Learned estimates of DFT results for known or invented materials (not first-principles results):

We ran ML-DFT-r2SCAN on the In_Ti + Ti_In antisite pair in tetragonal In₂CrTi₅ in I4/mcm, #140 (charge: 0) and found that its formation energy of a pair of neighbouring anti-site defects is 0.8 eV. We ran ML-DFT-r2SCAN on tetragonal Ce₂Y₂Si₃W₂C in I-4, #82 and found that its formation energy from the elements is -0.5 eV per atom. We ran ML-r²SCAN+rVV10 on the CaI₂(0001)/BaMgF₄(010) interface (remark: this method failed a lab check) and found that its W_sep is 0.2 J/m2. We ran ML-r²SCAN+rVV10 on a-W–Si–O–N (22.4 at.% W, 5.3 at.% Si, 61.5 at.% O and 10.8 at.% N) (remark: a learned potential made the glass) and found that its Young's modulus is 57 GPa. We ran ML-DFT-r2SCAN on a (100)-oriented surface of cubic Pt₅Fe in Pm-3m, #221 and found that its electron work function is 5.3 eV. We ran ML-DFT-r2SCAN on monoclinic Ca₂Si₃O₈ in C2/m, #12 (temperature: 300) and found that its directionally averaged lattice thermal conductivity κl at 300 K for a monoisotopic composition (Peierls–Boltzmann equation, r2SCAN) is 7 W/m-K. When Ni migration by the vacancy mechanism in ZnNi2O3 in R-3m (charge: 2, path: the easiest) is calculated with ML-HSE06 on a learned potential's paths, the diffusion barrier is 1.3 eV. When monoclinic Pd₃HfSc in C2/m, #12 is calculated with ML-DFT-r2SCAN, the formation energy from the elements is -0.8 eV per atom. We ran ML-DFT-HSE06 on strontium-site lanthanum in orthorhombic ordered Sr₀.₅Ca₁.₅Ge in Pmc2₁, #26 (remark: further charges may be stable) and found that its donor level (+/0) above Ev is 0.8 eV. We ran ML-DFT-HSE06 on a (20-3)-oriented surface of monoclinic C₆H₉Cl₃O₃ in P2₁, #4 (from the bulk band edges) and found that its ionization potential is 7.6 eV. When Co(0001) on C(110) (diamond structure) is calculated with ML-r²SCAN+rVV10 with HSE06 band edges, the electron Schottky barrier is 4.1 eV. We ran an ML model of a dielectric-dependent hybrid with spin–orbit coupling on Ba0.5Pb0.5TiO3/CaSnO3 on SrTiO3(001) (remark: this method failed a lab check) and found that its conduction band offset Ec(CaSnO₃) − Ec(Ba₀.₅Pb₀.₅TiO₃) is 0.9 eV.